Estimates for ideal, clean interfaces

ML-r2SCAN+rVV10 run on Bi2GeTe4(0001) with a Ti5Si3(0001) overlayer (remark: this method failed a lab check: work of separation) finished: work of separation per unit area = 2 J/m²